The ML-estimated out-of-plane lattice constant of K4BaMg3F12 [R-3m, no. 166] is 24.67 ångströms.